Machine-learning estimates, not calculations

[ML-r2SCAN] SiC [F-43m], mobile interstitial N in charge state +2, 3C: rate-limiting migration barrier = 2.49 eV